# Approximate values from a learned model for real and hypothetical materials (not first-principles results)

monoclinic Pt5Se4(001)/rhombohedral Ni3C(01-12) was studied in ML-r2SCAN+rVV10 (remark: this method failed a lab check), where its work of separation per unit area equals 2.47 J m-2.

TiSi2(111) [Fddd]/α-AlAsO4(0001) was studied in ML-r2SCAN+rVV10 (remark: this method failed a lab check), where its work of separation per unit area equals 1.16 J m-2.

cubic ZrB12(100)/tetragonal YPO4(110), fit 2 was studied in ML-r2SCAN+rVV10 (remark: this method failed a lab check), where its work of separation per unit area equals 1.04 J m-2.

Within ML-r2SCAN+rVV10, monoclinic Nb2Se3(10-1)/cubic Mg2Sn(111) (remark: this method failed a lab check) is found to have a work of separation per unit area of 0.64 J m-2.

trigonal Ta2C(01-11)/cubic BaSnO3(100) was studied in ML-r2SCAN+rVV10 (remark: this method failed a lab check), where its work of separation per unit area equals 3.05 J m-2.

rhombohedral RbDyS2(10-14)/hexagonal Na3As(10-10) was studied in ML-r2SCAN+rVV10 (remark: this method failed a lab check), where its work of separation per unit area equals 0.49 J m-2.

Within ML-r2SCAN+rVV10, cubic PtP2(100)/hexagonal AgCoO2(0001) (remark: this method failed a lab check) is found to have a work of separation per unit area of 2.01 J m-2.

tetragonal TaMoN(001)/rhombohedral Ga2O3(0001) was studied in ML-r2SCAN+rVV10 (remark: this method failed a lab check), where its work of separation per unit area equals 1.60 J m-2.

tetragonal ZnCN2(110)/fcc Al(111), fit 2 was studied in ML-r2SCAN+rVV10 (remark: this method failed a lab check), where its work of separation per unit area equals 0.87 J m-2.

Within ML-r2SCAN+rVV10, monoclinic Ba3As14(010)/orthorhombic Si2N2O(100) (remark: this method failed a lab check) is found to have a work of separation per unit area of 1.88 J m-2.

fluorite CaF2(111)/cubic BaSnO3(110), fit 3 was studied in ML-r2SCAN+rVV10 (remark: this method failed a lab check), where its work of separation per unit area equals 1.18 J m-2.

L12 NbRh3(100)/trigonal Ge2Sb2Te5(0001) was studied in ML-r2SCAN+rVV10 (remark: this method failed a lab check), where its work of separation per unit area equals 2.46 J m-2.

cubic BeS(110)/tetragonal Ba2CaWO6(112), fit 3 was studied in ML-r2SCAN+rVV10 (remark: this method failed a lab check), where its work of separation per unit area equals 1.24 J m-2.

cubic BaSnO3(100)/kesterite Cu2ZnGeTe4(001) was studied in ML-r2SCAN+rVV10 (remark: this method failed a lab check), where its work of separation per unit area equals 1.12 J m-2.

Within ML-r2SCAN+rVV10, hexagonal AlN(10-10)/trigonal Zr5Te6(11-20) (remark: this method failed a lab check) is found to have a work of separation per unit area of 1.55 J m-2.

cubic YZn(100)/β-YSF(0001) was studied in ML-r2SCAN+rVV10 (remark: this method failed a lab check), where its work of separation per unit area equals 1.55 J m-2.

Within ML-r2SCAN+rVV10, zircon-type ZrSiO4(100)/rhombohedral SrCN2(01-12) (remark: this method failed a lab check) is found to have a work of separation per unit area of 1.21 J m-2.

tetragonal Ti5Se4(110)/bcc Li(110) was studied in ML-r2SCAN+rVV10 (remark: this method failed a lab check), where its work of separation per unit area equals 1.06 J m-2.

AlB2-type YSi2(10-10)/tetragonal CuGaSe2(110) was studied in ML-r2SCAN+rVV10 (remark: this method failed a lab check), where its work of separation per unit area equals 0.80 J m-2.

Within ML-r2SCAN+rVV10, cubic Ge(110)/hexagonal Al5C3N(0001) (remark: this method failed a lab check) is found to have a work of separation per unit area of 0.63 J m-2.

Within ML-r2SCAN+rVV10, cubic IrP3(110)/cubic YPd3(100) (remark: this method failed a lab check) is found to have a work of separation per unit area of 3.11 J m-2.

Within ML-r2SCAN+rVV10, I-42d CdGeAs2(110) on P-3m1 BaMg2P2(0001) (remark: this method failed a lab check) is found to have a work of separation per unit area of 0.78 J m-2.

trigonal Ni2In3(01-11)/hexagonal CdS(10-10) was studied in ML-r2SCAN+rVV10 (remark: this method failed a lab check), where its work of separation per unit area equals 0.94 J m-2.

rhombohedral Sb(0001)/orthorhombic AgCuS(110), fit 2 was studied in ML-r2SCAN+rVV10 (remark: this method failed a lab check), where its work of separation per unit area equals 0.60 J m-2.

Within ML-r2SCAN+rVV10, monoclinic ZnWO4(010)/ε-GaSe(0001) (remark: this method failed a lab check) is found to have a work of separation per unit area of 0.33 J m-2.

Within ML-r2SCAN+rVV10, cubic Mo3Ga(100)/trigonal Ta2C(0001) (remark: this method failed a lab check) is found to have a work of separation per unit area of 5.16 J m-2.

Within ML-r2SCAN+rVV10, tetragonal Pd4Se(001)/tetragonal PrOCl(001) (remark: this method failed a lab check) is found to have a work of separation per unit area of 0.87 J m-2.

cubic KMnF3(100)/stannite Ag2ZnSnS4(001) was studied in ML-r2SCAN+rVV10 (remark: this method failed a lab check), where its work of separation per unit area equals 0.66 J m-2.

Within ML-r2SCAN+rVV10, Pa-3 RuTe2(110) on Pm-3m YbIn(100) (remark: this method failed a lab check) is found to have a work of separation per unit area of 2.52 J m-2.

Within ML-r2SCAN+rVV10, orthorhombic Sb2Se3(100)/perovskite LaLuO3(100) (remark: this method failed a lab check) is found to have a work of separation per unit area of 0.61 J m-2.

Pnma ThS2(001) on Pnnm RuAs2(010) was studied in ML-r2SCAN+rVV10 (remark: this method failed a lab check), where its work of separation per unit area equals 0.89 J m-2.

Within ML-r2SCAN+rVV10, cubic LaB6(111)/monoclinic Nb6C5(021) (remark: this method failed a lab check) is found to have a work of separation per unit area of 2.24 J m-2.